Estimates for ideal, clean interfaces

Calculations on NbAu₂(101̄0) [P6/mmm]/MnAl(001) [P4/mmm] with estimated r²SCAN+rVV10 yield a work of interfacial separation of 4.4 J m⁻².